These calculated values have been blurred a little, so none is exact

Calculations on the Mg_Zn-F_i complex in monoclinic IGZO [P2/m] (chemically ordered alloy) with approximate HSE06 hybrid DFT (remark: Mg_Zn–F_i can rearrange into a lower defect; F_i can rearrange into a lower defect) yield a complex binding energy (Fermi energy at the conduction band edge, isolated defects minus complex) of -0.01 eV.
Calculations on Cl on O's site next to N on O's site in wurtzite ZnO [P63mc] with approximate HSE06 hybrid DFT yield a complex binding energy (Cl_O^• + N_O^× ⇌ (Cl_O–N_O)^•, isolated defects minus complex) of -0.06 eV.
Calculations on interstitial ruthenium (Ru_i) diffusion in rutile tin dioxide (q=+2) with approximate HSE06 hybrid DFT (remark: At the highest saddle the closed shell isn't the lowest electronic state; If the spin changes on the way, to 2 unpaired electrons, the barrier in r2SCAN could be as low as 1.88 eV) yield a migration barrier for 3D diffusion of 2.57 eV.
Calculations on the Be_Ga-Sc_Ga complex in gallium nitride with approximate HSE06 hybrid DFT yield a complex binding energy (Be_Ga′ + Sc_Ga^× ⇌ (Be_Ga–Sc_Ga)′, isolated defects minus complex) of 0.14 eV.
Calculations on the V_Ge-F_i complex in zincblende GeSi [F-43m] (chemically ordered alloy) with approximate HSE06 hybrid DFT (remark: v_Ge–F_i can rearrange into a lower defect; v_Ge(0) can rearrange into a lower defect; F_i can rearrange into a lower defect) yield a complex binding energy (V_Ge^× + F_i′ ⇌ (V_Ge–F_i)′, isolated defects minus complex) of 3.15 eV.
Calculations on As migration by the interstitial mechanism in GeO2 [P42/mnm] (rutile, charge +5) with approximate HSE06 hybrid DFT yield a migration energy (E_m) parallel to [1 0 0] of 1.39 eV.
Calculations on interstitial palladium (Pd_i) diffusion in 3C-silicon carbide (q=+1, unpaired electrons: 1) with approximate r2SCAN meta-GGA yield a migration barrier for 3D diffusion of 1.4 eV.
With approximate r2SCAN meta-GGA, we obtain for interstitial antimony (Sb_i) diffusion in anatase titanium dioxide (q=+5) (remark: In r2SCAN a form with the displaced host atom further from the guest, or the host further rearranged, lies up to 0.4 eV below the lowest compact form) a migration barrier for 3D diffusion of 2.08 eV.